| Formula | Symmetry | Functional | Re(ε) at 633 nm |
|---|---|---|---|
| RhZn₃Ag | P2₁3, cubic | ML-DFT-r2SCAN | -4 |